Surrogate-model predictions

- cubic scandium oxide (Ia$\bar{3}$), As$_{O}$-Va$_{Sc}$ complex: estimated DFT-HSE06 (remark: shallow levels aren't counted) E(2−/3−) - E$_{VBM}$ 3.88 eV
- hexagonal La2O3 (P-3m1), Al on La's site next to interstitial Li: ML-DFT-HSE06 association energy (Al$_{La}^{0}$ + Li$_{i}^{+}$ → (Al$_{La}$–Li$_{i}$)$^{+}$, positive = bound) 0.52 eV
- ordered Hf$_{0.5}$Zr$_{0.5}$O$_{2}$ (Pc), N$_{O}$-Zn$_{Hf}$ complex, ordered alloy phase: ML-estimated DFT-HSE06 association energy (E$_{F}$ at midgap, positive = bound) -0.33 eV
- quartz (silica) (P3$_{2}$21), Ca$_{Si}$-K$_{i}$ complex: estimated DFT-HSE06 association energy (Ca$_{Si}^{0}$ + K$_{i}^{+}$ → (Ca$_{Si}$–K$_{i}$)$^{+}$, positive = bound) 1.56 eV